1. Hf4O24P6Sr [R-3], (10-17) face, from the bulk band edges: ML-r²SCAN ionisation energy 8.08 eV
2. CrAlRh14 [P4/mmm]: ML-r²SCAN predicted Eg 0.00 eV
3. ordered MgTe0.75Se0.25 [P-43m], B interstitial defect: an ML model of the study of a defect (r2SCAN+rVV10, against HSE06's band edges) (remark: further charges may be stable) mid-gap defect formation energy in the most favourable chemical-potential limit 4.55 eV
4. Cs2Li2TiSe4 [C222]: ML-HSE06 predicted Eg 2.83 eV
5. Cu3S4Si [P-3]: ML-HSE06 predicted Eg 0.00 eV
6. Lu2SiO5 [C2/c], (20-1) surface: ML-r²SCAN ionisation energy 6.63 eV
7. CaVCrRu2C4 [R-3m], (10-17) surface: ML-RPBE RPBE ΔE_ads(*N) -0.76 eV
8. Al7NdNi3 [R-3c]: ML-r²SCAN shear modulus 87 GPa
9. PtY on amorphous Al2O3: ML-r²SCAN (remark: a learned potential made the glass; this method failed a lab check) effective work function of the metal on the dielectric 3.52 eV
10. a-Sn0.42In0.33W0.18Zn0.07O1.945: ML-r2SCAN with HSE06's shift (remark: a learned potential made the glass; this method failed a lab check) predicted Eg (Tauc) 3.21 eV
11. Y12SnSi4S28 [P1], S on Y's site: ML-HSE06 (remark: further charges may be stable) trap level Et − Ev (0/−1) 1.07 eV
12. HfZr gate on amorphous HfSiO4: ML-r²SCAN (remark: a learned potential made the glass; this method failed a lab check) effective work function of the metal on the dielectric 3.93 eV
13. La3Li2Pd3Si6 [Cmcm]: ML-r²SCAN formation energy -0.82 eV atom⁻¹
14. Pm-3m SrHg(110) on P42/mnm TiO2(101): ML-r2SCAN+rVV10 (remark: this method failed a lab check) ideal work of separation (W_sep) 1.45 J/m2
15. O17Ta2Zr6 [P-3m1]: ML-r2SCANh high-frequency dielectric constant 4.94
16. rock-salt AlN, C substituting for N: ML-r2SCAN with HSE06 band edges (remark: further charges may be stable) trap level Et − Ev (0/−1) 0.92 eV
17. RuTe2(110) covered by BaO(100): ML-r2SCAN+rVV10 with HSE06 band edges valence band offset ΔEv (positive if lower in RuTe2) 0.05 eV
18. C9H7NO2 [P21]: ML-r2SCAN+rVV10 static relative permittivity 4.08
19. CeCsS6Si2 [R3c]: ML-HSE06 predicted Eg 3.69 eV
20. a-Ge0.26As0.3Se0.44: ML-r2SCAN+rVV10 (remark: a learned potential made the glass) Young's modulus E 22.8 GPa
21. CoGa5Hf [P4/mmm]: ML-r²SCAN plasma frequency ωp 5.28 eV
22. YxBi1−xLuO3 (x = 0.5)/BaxCa1−xSnO3 (x = 0.5) interface on KTa0.5Sb0.5O3(001): an ML model of a dielectric-dependent hybrid+SOC (remark: this method failed a lab check) valence band offset ΔEv (positive if lower in Ba0.5Ca0.5SnO3) 2.01 eV
23. a-Ga0.06Si0.06As0.45Te0.08Se0.35: ML-r2SCAN+D3 (remark: a learned potential made the glass) E_form -0.08 eV atom⁻¹
24. bilayer Nb2AgSe4: ML-r2SCAN+rVV10 (remark: this method failed a lab check) work of adhesion (Wad) 0.413 J/m2
25. amorphous SiO2/HfO2 with an oxide layer of 50% La and 50% Ta: ML-r²SCAN (remark: a learned potential made the glass; this method failed a lab check; the HfO2 is largely crystalline) ΔVT -0.363 V
26. TlGe2Te3 [Imm2]: ML-r²SCAN (remark: without LO-TO splitting) maximum zone-center phonon frequency (no LO-TO splitting) 165 1/cm
27. CCo2CuMn [P4/mmm]: ML-r²SCAN plasma frequency ωp 3.29 eV
28. Br2CsO4RuTl [C2/m]: ML-HSE06 formation energy -1.03 eV atom⁻¹
29. KBa2Nb3O10 [P-1]: ML-HSE06 high-frequency dielectric constant 3.85
30. Ag4Bi2Se5 [Pnna]: ML-r²SCAN average LTC at 300 K excluding isotope scattering, from r2SCAN Boltzmann transport calculations 0.35 W/m·K
31. Ag2AuTi [P4/nmm], (001) face: ML-r²SCAN workfunction 4.18 eV
32. NbS2 contact to monolayer MoSSe (Se side down): ML-r2SCAN+rVV10 with HSE06 band edges (remark: this method failed a lab check) electron injection barrier 1.84 eV